Surrogate-model predictions for possibly hypothetical materials (not simulated directly):

Task: estimate the ML-r2SCAN+rVV10 result for Y4SbS3 (Pmmm, no. 47).
Answer: bulk modulus 86 GPa

Q: What does ML-r2SCAN give for In5Si2 (C2/c, no. 15)?
A: The unscreened intraband plasma energy is 5.15 eV.